Learned estimates of DFT results for materials that may not exist:

ML-r²SCAN+U and HSE06 run on nickel nitrate (Ni(NO₃)₂) (P2₁/c) finished: static dielectric constant = 4.88
ML-r²SCAN+U and HSE06 run on Ba₃Ti₃O₈ (P-1) finished: static dielectric constant = 29.7
ML-r²SCAN and r²SCAN+rVV10 run on FeScSe₃ (P2₁/m) finished: static dielectric constant = 18.4
ML-r2SCAN run on Ba3GeSi2O9 (P-1) finished: static dielectric constant = 9.4
ML-r2SCAN run on SrMg₃O₄ (Imma) finished: static dielectric constant = 15.5
ML-r2SCAN run on BaCdOS (I-4m2) finished: static dielectric constant = 15.6
ML-r2SCAN run on MgCd₂O₃ (Cmc2₁) finished: static dielectric constant = 8.7
ML-r2SCAN run on KSc₂F₇ (Cmmm) finished: static dielectric constant = 9.6
ML-PBE0 run on BiCr(BO3)2 (C2) finished: static dielectric constant = 13.5
ML-r²SCAN and r²SCAN+rVV10 run on HoOI (Pmmn) finished: static dielectric constant = 9.5
ML-r2SCAN run on Ba₃CaMg₂Te₂O₁₂ (R3m) finished: static dielectric constant = 16.0
ML-r²SCAN and r²SCAN+rVV10 run on Cs₂LiNp₃S₈ (P1) finished: static dielectric constant = 13.6
ML-r2SCAN run on Ca2GaSbO6 (I4/m) finished: static dielectric constant = 16.7
ML-r²SCAN and r²SCAN+rVV10 run on Rb2Y2ZrS6 (P1) finished: static dielectric constant = 12.5
ML-r²SCAN+U and HSE06 run on Gd₂FeSbO₇ (Imma) finished: static dielectric constant = 22.5
ML-r²SCAN and r²SCAN+rVV10 run on SrMgTe2 (R-3m) finished: static dielectric constant = 15.3